crystal; symmetry; functional; result
Er2(C2O4)(HPO3)2·4H2O; #2; ML-HSE; optical permittivity ε_opt 2.51
PaSbO5; C2/c; ML-r²SCAN; r2SCAN-calculated ε_inf 4.29